Machine-learning estimates, not calculations

orthorhombic PtSi(100)/cubic Mo3Ga(111) stack | ML-r²SCAN+rVV10 | work of separation 4.53 J/m²
Ru(0001) on SrSnO3(001) (orthorhombic perovskite structure) | ML-r²SCAN+rVV10 (remark: this method failed a lab check: a work of adhesion's change between two substrates) | work of separation 2.18 J/m²
rhombohedral ZnSnF6(01-12)/tetragonal Si3Ge(112) [diamond structure (110)] stack | ML-r²SCAN+rVV10 | work of separation 0.86 J/m²
rhombohedral Mo3Te4(01-12)/trigonal Ba3MgNb2O9(11-20) stack | ML-r²SCAN+rVV10 (remark: this method failed a lab check: work of separation) | work of separation 0.83 J/m²
cubic Nb(110)/cubic Cu(100) stack | ML-r²SCAN+rVV10 | work of separation 3.67 J/m²
R-3m Bi(01-12) on I41/amd Sn(100) | ML-r²SCAN+rVV10 | work of separation 0.79 J/m²
tetragonal TiAl3(001)/hexagonal ZrTe(10-10) stack | ML-r²SCAN+rVV10 | work of separation 1.92 J/m²
cubic BaSnO3(100)/cubic LiZnP(110) stack | ML-r²SCAN+rVV10 | work of separation 1.39 J/m²
cubic CaF2(110)/trigonal Ge2Sb2Te5(0001) stack | ML-r²SCAN+rVV10 | work of separation 0.27 J/m²
tetragonal NbGa3(112)/orthorhombic MgGeN2(010) stack | ML-r²SCAN+rVV10 (remark: this method failed a lab check: work of separation) | work of separation 2.07 J/m²
TaN(10-10) [P-6m2]/cubic PaIr3(100) stack | ML-r²SCAN+rVV10 | work of separation 2.97 J/m²
cubic Cu(110)/cubic HfPdSn(100) stack | ML-r²SCAN+rVV10 (remark: this method failed a lab check: work of separation) | work of separation 2.82 J/m²
orthorhombic Cu3Sn(100)/cubic LaMg3(110) stack | ML-r²SCAN+rVV10 | work of separation 2.06 J/m²
orthorhombic Mo2C(101)/tetragonal BAsO4(100) stack | ML-r²SCAN+rVV10 (remark: this method failed a lab check: work of separation) | work of separation 2.25 J/m²
hexagonal Hf(0001)/orthorhombic K2PtS2(011) stack | ML-r²SCAN+rVV10 (remark: this method failed a lab check: work of separation) | work of separation 1.28 J/m²
tetragonal NbP(101)/orthorhombic Ag3Sn(100) stack | ML-r²SCAN+rVV10 | work of separation 2.06 J/m²